amorphous As50Sc30Sr20 oxynitride with 21% N
functional: an ML model of a learned potential
mass density ρ_m: 4.2 g/cm³

SnRh2K (P63/mmc)
functional: ML-DFT (r2SCAN)
formation energy: -0.1 eV per atom

Ru5Nb3B2 (P4/mbm), (100) slab
functional: ML-DFT (r2SCAN)
surface energy: 3.1 J m⁻²

Fm-3m Mg2Sn(111) on P42/nmc HfO2(100)
functional: ML-r2SCAN+rVV10 with HSE06 band edges
ΔE_v (Mg2Sn relative to HfO2): 4.9 eV